Estimates for ideal, clean interfaces

crystal & method & W$_{sep}$ [J/m^2] \\
\hline
hexagonal ruthenium (0001) deposited on cubic NbIr$_3$ (110) & ML-predicted r2SCAN+rVV10 & 5.1 \\